Neural-network predictions (not first-principles results)

S19H18N2 (space group P-1)
functional: ML-r2SCAN + spin-orbit coupling
conduction-band spin-splitting coefficient α: 0.0000 eV Å

YGa5SnS10 (space group Pnma)
functional: ML-r2SCAN + spin-orbit coupling
conduction-band spin-splitting coefficient α: 0.0000 eV Å

NaAuI2 (space group R-3m)
functional: ML-r2SCAN + spin-orbit coupling
conduction-band spin-splitting coefficient α: 0.0000 eV Å

C11H8FNO (space group P-1)
functional: ML-r2SCAN + spin-orbit coupling
conduction-band spin-splitting coefficient α: 0.0000 eV Å

Na4HfMo4O16 (space group I41/a)
functional: ML-r2SCAN + spin-orbit coupling
conduction-band spin-splitting coefficient α: 0.0000 eV Å

C19H18Se2 (space group P-1)
functional: ML-r2SCAN + spin-orbit coupling
conduction-band spin-splitting coefficient α: 0.0000 eV Å

Na2Ca3Cl8 (space group R-3m)
functional: ML-r2SCAN + spin-orbit coupling
conduction-band spin-splitting coefficient α: 0.0000 eV Å

La2InTaO7 (space group Imma)
functional: ML-r2SCAN + spin-orbit coupling
conduction-band spin-splitting coefficient α: 0.0000 eV Å

C14H24Fe6K2 (space group R3)
functional: ML-r2SCAN + spin-orbit coupling
conduction-band spin-splitting coefficient α: 0.0669 eV Å

Ta3Bi(PO4)6 (space group Pc)
functional: ML-r2SCAN + spin-orbit coupling
conduction-band spin-splitting coefficient α: 0.1809 eV Å

Rb2PbCr2O8 (space group R-3m)
functional: ML-r2SCAN + spin-orbit coupling
conduction-band spin-splitting coefficient α: 0.0000 eV Å

C18H10N4O4Zn (space group P-1)
functional: ML-r2SCAN + spin-orbit coupling
conduction-band spin-splitting coefficient α: 0.0000 eV Å

SeS3Cl4 (space group P63/mmc)
functional: ML-r2SCAN + spin-orbit coupling
conduction-band spin-splitting coefficient α: 0.0000 eV Å

Cs3(Si12H12)I (space group R-3m)
functional: ML-r2SCAN + spin-orbit coupling
conduction-band spin-splitting coefficient α: 0.0000 eV Å

C4H10NO5P (space group P-1)
functional: ML-r2SCAN + spin-orbit coupling
conduction-band spin-splitting coefficient α: 0.0000 eV Å

Ga6Te16Pb3W2 (space group P-1)
functional: ML-r2SCAN + spin-orbit coupling
conduction-band spin-splitting coefficient α: 0.0000 eV Å

FrCeCl5 (space group C2/c)
functional: ML-r2SCAN + spin-orbit coupling
conduction-band spin-splitting coefficient α: 0.0000 eV Å

FrRb2TeCl (space group Cmcm)
functional: ML-r2SCAN + spin-orbit coupling
conduction-band spin-splitting coefficient α: 0.0000 eV Å

garnet-type Ca3Zn3Te2O12
functional: ML-r2SCAN + spin-orbit coupling
conduction-band spin-splitting coefficient α: 0.0000 eV Å

K4Sn2Cl9F3 (space group P21/c)
functional: ML-r2SCAN + spin-orbit coupling
conduction-band spin-splitting coefficient α: 0.0000 eV Å

RbAuO2 (space group Cmcm)
functional: ML-r2SCAN + spin-orbit coupling
conduction-band spin-splitting coefficient α: 0.0000 eV Å

disodium hexabromoplatinate (space group P-31m)
functional: ML-r2SCAN + spin-orbit coupling
conduction-band spin-splitting coefficient α: 0.0000 eV Å

C11H10AuCl4As (space group P-1)
functional: ML-r2SCAN + spin-orbit coupling
conduction-band spin-splitting coefficient α: 0.0000 eV Å

Y(BrO3)3 (space group P21/c)
functional: ML-r2SCAN + spin-orbit coupling
conduction-band spin-splitting coefficient α: 0.0000 eV Å